Estimates, from a fitted model

# ML-estimated polycrystalline bulk modulus [GPa]
MgP is 62
Zn0.89Fe0.11Se (F-43m, No. 216) is 62
Cs2Cu2F20MoZn4 is 44.7
F3LiMn is 74
CeIn2.85Bi0.15 is 65
F3ISeTe is 14.8
Sc2Se3 is 56
Sr2Al0.2Si3Zn0.8 is 60